ML-r2SCAN+rVV10 gives the (001) face of Cu₅Mn₂Te₇ [C2, monoclinic] a work function of 5.43 eV.

ML-r2SCAN+rVV10 predicts that rhombohedral Ti₅Al₂C₃(0001) on top of hexagonal PdTe(101̄0) (remark: this method failed a lab check) has a work of separation of 3.43 J/m².

ML-r2SCAN+rVV10 with HSE06 band edges gives Seᵢ in SiSe₂ [P2₁/c, monoclinic] (remark: further charges may be stable) a transition level above valence band (+1/0) of 0.41 eV.

ML-r2SCAN with HSE06 band edges predicts that a ScCu/ZnO(0001̄) Schottky junction (remark: this method failed a lab check) has an electron barrier of -0.18 eV.